Within ML-r2SCAN+rVV10, AlNa6Sb3 in P2_1/m (temperature: 300 K) is found to have a median mean free path Λ of thermal energy carriers of 13.1 nm.

CdMgB24C4 in Imm2 (temperature: 300 K) was studied in ML-r2SCAN, where its median mean free path Λ of thermal energy carriers equals 42 nm.

Within ML-r2SCAN, Al15Sn8SbO32 in P1 (at 300 K) is found to have a median mean free path Λ of thermal energy carriers of 80 nm.

Within ML-r2SCAN+rVV10, AgAlGeTe4 in I-4 (at 300 K) is found to have a median mean free path Λ of thermal energy carriers of 64 nm.

Within ML-r2SCAN, AgMg3Si4O12 in C2 (temperature: 300 K) is found to have a median mean free path Λ of thermal energy carriers of 21.8 nm.

Within ML-r2SCAN, K2ZnGe2Se6 in C2221 (at 300 K) is found to have a median mean free path Λ of thermal energy carriers of 7.8 nm.

Within ML-r2SCAN+rVV10, NiCs2Te2 in R3 (temperature: 300 K) is found to have a median mean free path Λ of thermal energy carriers of 11.3 nm.

Within ML-r2SCAN, Zr3O3P2 in Cmcm (at 300 K) is found to have a median mean free path Λ of thermal energy carriers of 84 nm.

Within ML-r2SCAN, Gd10Rb3K2Cs5O20 in C2 (temperature: 300 K) is found to have a median mean free path Λ of thermal energy carriers of 18.3 nm.

MnP2Se6 in R3 (temperature: 300 K) was studied in ML-r2SCAN+rVV10, where its median mean free path Λ of thermal energy carriers equals 54 nm.

Within ML-r2SCAN, In2Cr3O12 in P21/c (at 300 K) is found to have a median mean free path Λ of thermal energy carriers of 12.0 nm.

Within ML-r2SCAN+U, NiLiRb5Si2O8 in C2/c (temperature: 300 K) is found to have a median mean free path Λ of thermal energy carriers of 2.42 nm.

Within ML-r2SCAN+rVV10, InSbS in Cm (temperature: 300 K) is found to have a median mean free path Λ of thermal energy carriers of 52 nm.

Within ML-r2SCAN, KRb2Ti6MnO17 in C2/c (at 300 K) is found to have a median mean free path Λ of thermal energy carriers of 7.4 nm.

Within ML-r2SCAN, MgSbS2Cl in Pnma (temperature: 300 K) is found to have a median mean free path Λ of thermal energy carriers of 12.6 nm.

Within ML-r2SCAN+U, CrSbS5 in C2/c (temperature: 300 K) is found to have a median mean free path Λ of thermal energy carriers of 25.0 nm.